A fitted model's guesses for known or invented materials

ML-r2SCAN+rVV10 shifted to the HSE06 gap predicts that ZnGeTeO6 (space group P312) has an index of refraction at 589 nm of 1.96.

ML-r2SCAN shifted to the HSE06 gap gives CsNbO3 (space group Pmn21, orthorhombic) an index of refraction at 589 nm of 1.99.

ML-r2SCAN+rVV10 shifted to the HSE06 gap predicts that Ca3Mg2P4 (space group P21/c, monoclinic) has an index of refraction at 589 nm of 3.25.

ML-r2SCAN+rVV10 shifted to the HSE06 gap gives ordered ZnTe0.8S0.2 (space group I-4m2, tetragonal) an index of refraction at 589 nm of 2.93.

ML-r2SCAN+U shifted to the HSE06 gap predicts that FeI2O6 (space group P42/mnm) has an index of refraction at 589 nm of 2.31.

ML-r2SCAN+U shifted to the HSE06 gap gives (NH4)2LiAgF6 (space group C2/m, monoclinic) an index of refraction at 589 nm of 1.55.

ML-r2SCAN shifted to the HSE06 gap gives LiBeCoH6 (space group F-43m, cubic) an index of refraction at 589 nm of 1.96.

ML-r2SCAN+rVV10 shifted to the HSE06 gap gives Ag2CdSiTeSe3 (space group Cm, monoclinic) an index of refraction at 589 nm of 2.98.